* Mg2SeTe [P3m1, no. 156], Al-for-Mg substitution (Al_Mg): ML-HSE (remark: further charges may be stable) (0/+1) defect level above the top of the valence band 2.6 eV
* BBe2ClO3 [R-3c, no. 167], neutral O vacancy (V_O), O-rich: ML-r²SCAN E_f 7.1 eV